Surrogate-model predictions

Compound, Method, Work per unit area to separate the interface into two free surfaces [J/m²]
YPt2(110) on Nb3Pt(100), ML-estimated r²SCAN+rVV10, 4.1